Surrogate-model predictions

| Formula | Functional | Remark | W_sep [J/m^2] |
|---|---|---|---|
| hexagonal titanium(10-11)/cubic potassium hexachloroplatinate (111) interface | ML-r²SCAN+rVV10 | this method failed a lab check: work of separation | 2.26 |
| β-SiB3(010)/rhombohedral cesium germanium iodide (11-20) interface | ML-r²SCAN+rVV10 | - | 1.42 |
| tetragonal gold(I) iodide (001)/tetragonal InGaAs2(100) [zincblende (110)] interface | ML-r²SCAN+rVV10 | - | 0.22 |
| cubic LaRh2(111)/rhombohedral diyttrium carbide (0001) interface | ML-r²SCAN+rVV10 | - | 1.98 |